Machine-learning estimates, not calculations

formula & system & method & remark & result \\
\hline
anatase TiO$_2$ & diffusion of the Cu$_{Ti}$-V$_{Ti}$ complex, -6 charge state & surrogate r²SCAN & - & migration barrier 2.01 eV \\
ferroelectric orthorhombic HfO$_2$ & N$_{i}$–H$_{i}$ complex & ML-estimated HSE & shallow levels aren't counted & (0/2+) defect level above the top of the valence band 2.27 eV \\